Estimates for ideal, clean interfaces

Formula & Theory & Remark & Separation work [J m⁻²] \\
\hline
ScGe(111)/SiS2(110) & ML-r2SCAN+rVV10 & this method failed a lab check: work of separation & 0.43 \\
TaIr3(100)/PdCoO2(01-15) & ML-r2SCAN+rVV10 & - & 4.17 \\
Se(10-10)/Fe2O3(0001) & ML-r2SCAN+rVV10 & - & 0.65 \\
BaAgSb(11-20)/Sr2NI(10-14) & ML-r2SCAN+rVV10 & - & 0.68 \\